None of the values below was calculated or measured; each is a machine-learned estimate of what the named method would yield. Some random noise has been added.

For As occupying one Cu site directly beside the Cu vacancy in Cu2O, surrogate HSE06 gives the pair binding energy (neutral charge states, negative if unbound) as 2.1 eV.
If surrogate HSE06 is used for fluorite CeO2 containing P at a site normally held by O and one Cl atom in place of a host O atom as nearest neighbours, the resulting association energy (energy released on pairing, with all species neutral) is about 2.01 eV.
The surrogate HSE06 data give the association energy (energy released on pairing, with all species neutral) for one Zn atom in an interstitial position paired with Ru on the C sublattice at nearest-neighbour distance in diamond as 3.83 eV.
The pair binding strength (energy by which the neutral pair lies below its separate neutral constituents) obtained with surrogate HSE06 for one Sc atom adsorbed on the sheet in the first coordination shell of As occupying one Se site in monolayer WSe2 is about 2.6 eV.
The pairing energy (isolated neutral defects minus neutral pair, positive if bound) for Te substituting for Se adjacent to a vacant W site in monolayer WSe2, according to surrogate HSE06, is 0.9 eV.
The entry for the nearest-neighbour pair of an extra W atom between lattice sites and the Li-on-Sn substitution in litharge-type SnO (remark: all defects neutral) records the surrogate HSE06 binding energy as about 1.2 eV.
Surrogate HSE06 predicts the defect-pair binding energy for the first-neighbour pair formed by a single Sn vacancy and Si on the Sn sublattice in rutile SnO2 (remark: all defects neutral) to be about 0.3 eV.
